Please note that all values here are machine-learned estimates of the indicated method's results, not actual calculations or measurements. Some random noise has been added.

Within the ML-r²SCAN approximation, the dopant segregation energy (positive if the dopant prefers the semiconductor interior to every interface site) for substitutional Si on the Ge site placed at the Ag-on-Ge(111) interface (remark: an idealized interface) takes the value -0.2 eV.
ML-HSE06 complex binding energy for neutral defects (positive if bound) for Sb_{C}–Se_{C} in 3C-carborundum (F-43m): about 0.32 eV.
Result for Br on As's site next to interstitial N in B3 AlAs, ML-HSE06 level, pairing energy (neutral pair from neutral constituents, energy released on pairing): 2.20 eV.
In this work, the solute segregation energy (energy with the dopant at its preferred interface site less that with it in the semiconductor) for Nb at an interstitial site placed at the Pt3Si (cementite type)-on-Ge(111) interface (remark: an idealized interface) at the ML-r²SCAN level is -3.10 eV.
Our ML-HSE06 estimate of the total complex binding energy (summed formation energies of the neutral constituents minus that of the neutral cluster) for a single AlMgV defect in diamond-cubic Ge (Fd-3m) is 2.3 eV.
ML-HSE06 pair binding energy (isolated defects minus complex) for neutral defects for Se on Ge's site next to interstitial Hf in zinc-blende SiGe (F-43m, an ordered alloy): about 1.27 eV.
According to ML-r²SCAN, the segregation energy (energy change on moving the dopant from inside the semiconductor to its most stable interface site) for the Cl interstitial at the boundary between Si(111) and a film of Pd5B2 (relaxed from COD 1525620) (remark: an idealized interface) equals -3.1 eV.
Checked the ML-r²SCAN segregation energy per atom (most stable interface position minus a position inside the semiconductor) for the Hf3Si2 (U3Si2 type)/Si(111) interface with an extra N atom between lattice sites (remark: an idealized interface) and got about -1.6 eV.
We report the ML-r²SCAN+rVV10 work of separation (relaxed separated slabs minus the joined interface, per unit area, with the impurity on its preferred side) for Ti-terminated PbTiO3(100) (tetragonal perovskite structure) coated with Ru(0001), with 1.3e15 atoms/cm² of Mn at the boundary (remark: this method failed a lab check: a work of adhesion's change between two substrates) as 3.01 J/m2.
If you need the association energy (neutral defects, positive = bound) for fluorine on a lattice site paired with magnesium on a lattice site in diamond-cubic germanium (#227), ML-HSE06 gives about 2.9 eV.
For the complex formed when interstitial Cu joins a dopant-vacancy complex of composition P3V in diamond-cubic Ge (Fd-3m), the ML-HSE06 sequential binding energy (energy with which the preformed neutral cluster holds one further neutral interstitial) is 3.73 eV.
In the case of Co_Si–Mn_Si in zinc blende SiGe (No. 216, atomically ordered alloy), the pairing energy (neutral pair from neutral constituents, positive if bound) from ML-HSE06 is 0.7 eV.
For a monovacancy with one Sb substituted in its first shell in diamond cubic elemental silicon with Mn at an interstitial site attached, the ML-HSE06 sequential binding energy (energy with which the preformed neutral cluster holds one further neutral interstitial) is about 3.18 eV.
ML-r²SCAN+rVV10 relaxed separation energy per unit area for Cu(111) on LaScO3(100) (orthorhombic perovskite structure) with an amount of C equivalent to 0.29 ML trapped beneath the film (remark: this method failed a lab check: a work of adhesion's change between two substrates): 1.31 J/m2.
